Estimated by a model fitted to DFT

At the estimated r2SCAN+rVV10 level, P6/mmm LaGa2(10-12) on I4/mcm Ba3TiS5(001) (remark: this method failed a lab check: work of separation) shows a work of separation of 1.51 J/m². According to estimated r2SCAN+rVV10, Pbam Ca2SnO4(010) on F-43m TiNiSn(110) has a work of separation of 2.57 J/m². At the estimated r2SCAN+rVV10 level, the cubic Laves phase NdPt2(100)/cubic BN(100) interface (remark: this method failed a lab check: work of separation) shows a work of separation of 3.04 J/m². According to estimated r2SCAN+rVV10, the C15 LuIr2(110)/cubic CoSi(100) interface has a work of separation of 4.35 J/m². According to estimated r2SCAN+rVV10, the monoclinic PbTi3O7(001)/cubic ZnS(110) interface has a work of separation of 0.5 J/m². At the estimated r2SCAN+rVV10 level, the fcc Au(110)/cubic PbTe(100) interface (remark: this method failed a lab check: work of separation) shows a work of separation of 1.21 J/m². At the estimated r2SCAN+rVV10 level, the cubic LaRh2(100)/tetragonal Hf2Ge(101) interface shows a work of separation of 3.7 J/m². At the estimated r2SCAN+rVV10 level, the rhombohedral NiS(02-21)/trigonal Sc2C(0001) interface shows a work of separation of 4 J/m². According to estimated r2SCAN+rVV10, the hexagonal Nb2GaC(0001)/tetragonal Ni2B(110) interface has a work of separation of 5.03 J/m². According to estimated r2SCAN+rVV10, the cubic Laves phase YNi2(110)/orthorhombic CsCuO(100) interface (remark: this method failed a lab check: work of separation) has a work of separation of 1.54 J/m². According to estimated r2SCAN+rVV10, the orthorhombic ScSi(111)/α-Ta(100) interface has a work of separation of 3.32 J/m². At the estimated r2SCAN+rVV10 level, the orthorhombic CrSBr(001)/tetragonal Ba2ZnN2(101) interface shows a work of separation of 0.38 J/m². According to estimated r2SCAN+rVV10, the tetragonal TaP(001)/hexagonal PdTe(10-10) interface has a work of separation of 3.24 J/m². According to estimated r2SCAN+rVV10, Fd-3m Ti2C(111) on Fd-3m LaRu2(111) has a work of separation of 3.04 J/m². According to estimated r2SCAN+rVV10, the B2 VTc(100)/rhombohedral TlSbTe2(11-20) interface (remark: this method failed a lab check: work of separation) has a work of separation of 2.55 J/m². According to estimated r2SCAN+rVV10, the tetragonal PrOI(001)/delafossite CuCrO2(1-102) interface has a work of separation of 0.35 J/m². According to estimated r2SCAN+rVV10, P42/mnm GeO2(100) on I4/mmm Bi2O2Te(101) has a work of separation of 0.47 J/m². According to estimated r2SCAN+rVV10, the bcc V(100)/rhombohedral CuInO2(01-12) interface (remark: this method failed a lab check: work of separation) has a work of separation of 3.12 J/m². At the estimated r2SCAN+rVV10 level, Fm-3m Cu(100) on I-42m Cu2HgGeS4(001) (remark: this method failed a lab check: work of separation) shows a work of separation of 1.32 J/m². According to estimated r2SCAN+rVV10, Fm-3m Rh2P(100) on Pm-3m ZrRh3(100) has a work of separation of 5.55 J/m². According to estimated r2SCAN+rVV10, the orthorhombic Si2N2O(100)/hexagonal LiO(0001) interface has a work of separation of 1.16 J/m². According to estimated r2SCAN+rVV10, the hexagonal PdTe(10-10)/antifluorite Na2Te(110) interface (remark: this method failed a lab check: work of separation) has a work of separation of 0.37 J/m². According to estimated r2SCAN+rVV10, the tetragonal ZrH2(101)/fcc Pt(100) interface has a work of separation of 4.43 J/m². At the estimated r2SCAN+rVV10 level, the orthorhombic V2C(110)/cubic In2O3(110) interface (remark: this method failed a lab check: work of separation) shows a work of separation of 4.04 J/m².